Task: estimate the ML-r2SCAN with HSE06's shift result for Si₀.₃₅Al₀.₃₁B₀.₁₈Mg₀.₁₆O₁.₄₁₁N₀.₁₂₃ glass (remark: a learned potential made the glass; this method failed a lab check).
Answer: predicted Eg (Tauc) 6.03 eV

Task: estimate the ML model of the study of adsorption in HSE06+D4 (starting from r2SCAN's structures) result for the (010) surface of Sn5Ta (Cmmm).
Answer: HSE06-D4 Ead of H 0.18 eV